Surrogate-model predictions for possibly hypothetical materials (not calculations)

[ML-r²SCAN+rVV10] MgCdSe2 (space group R-3m), absolute temperature 300 K: isotopically pure lattice thermal conductivity = 2.40 W/m-K
[ML-r2SCAN] Fe2Lu (space group Fd-3m), (100)-oriented surface: surface energy γ = 1.79 J m⁻²